Approximate values from a learned model

At the ML-DFT-r2SCAN level, Ba3Zr/Al2O3 (remark: a learned potential made the glass) shows a work of separation W_sep without relaxation of 2.54 J m⁻².
At the ML-DFT-r2SCAN level, HfTi/HfSiO4, interfacial oxygen 4.5 nm⁻² (remark: a learned potential made the glass) shows a work of separation W_sep without relaxation of 2.46 J m⁻².
At the ML-DFT-r2SCAN level, Sc3Nb/ZrO2 (remark: a learned potential made the glass) shows a work of separation W_sep without relaxation of 4.83 J m⁻².
According to ML-DFT-r2SCAN, Zr3Si/ZrO2 (remark: a learned potential made the glass) has a work of separation W_sep without relaxation of 3.77 J m⁻².